Estimated by a model fitted to DFT

{"formula": "baddeleyite-type hafnium dioxide", "case": "vacancy-Mn pair (V_Hf–Mn_i)", "xc": "surrogate HSE06", "binding energy of the complex for V_Hf′′′′ + Mn_i^{×} → (V_Hf-Mn_i)′′′′ (positive if bound) [eV]": 1.72}